Machine-learning estimates for real and hypothetical materials (not first-principles results)

When CdTe(001) contacted by HfNi₂Si₂ is calculated with ML-DFT-r2SCAN, the interfacial energy is 1.1 J/m2.